{"formula": "Hg0.5Mg0.5S0.8125Se0.1875/In0.375Al0.625As0.6875P0.3125 heterojunction on InP(001)", "xc": "ML-HSE06+SOC", "remark": "this method failed a lab check", "conduction band offset (In0.375Al0.625As0.6875P0.3125 relative to Hg0.5Mg0.5S0.8125Se0.1875) [eV]": 0.87}
{"formula": "strontium zinc oxysulfide (SrZnOS)", "sg": "#63", "xc": "ML-r2SCAN+U and HSE06", "high-frequency dielectric constant": 4.37}
{"formula": "CoIn3 on Ge(001)", "xc": "ML-r2SCAN with HSE06 band edges", "remark": "this method failed a lab check", "electron injection barrier [eV]": 0.61}
{"formula": "amorphous Zr59Lu28Ta10Si3 oxide", "xc": "ML-r2SCAN+rVV10", "remark": "a learned potential made the glass", "Young's modulus of elasticity [GPa]": 127}
{"formula": "Cu2 Pt13", "sg": "#2", "xc": "ML-DFT-r2SCAN", "estimated E_gap [eV]": 0.00}
{"formula": "amorphous Nb87Hf8Mg5 oxide", "xc": "ML-r2SCAN with HSE06's shift", "remark": "a learned potential made the glass; this method failed a lab check", "estimated Tauc gap [eV]": 4.18}
{"formula": "ZnTe (111)A [F-43m]/Ta3N5 (001) [Cmcm] interface", "xc": "ML-r2SCAN+rVV10", "remark": "this method failed a lab check", "separation work [J/m²]": 1.01}
{"formula": "K1 Li1 O5 Si2", "sg": "#4", "case": "Li–Si antisite pair, charge: 0", "xc": "ML-DFT-r2SCAN", "formation energy of a close antisite pair [eV]": 2.53}
{"formula": "(110)-oriented Al2 Ba6 N1 surface", "sg": "#225", "xc": "ML-DFT-r2SCAN", "vacuum work function [eV]": 2.35}
{"formula": "BN (0001) (layered boron nitride structure)–Ru (0001) interface", "xc": "ML-r2SCAN+rVV10 with HSE06 band edges", "electron injection barrier [eV]": 2.90}
{"formula": "N2 Nb1 Pr1", "sg": "#62", "xc": "ML-DFT-r2SCAN", "shear modulus [GPa]": 116}
{"formula": "In1 Pd3", "sg": "#139", "xc": "ML-DFT-r2SCAN", "estimated E_gap [eV]": 0.00}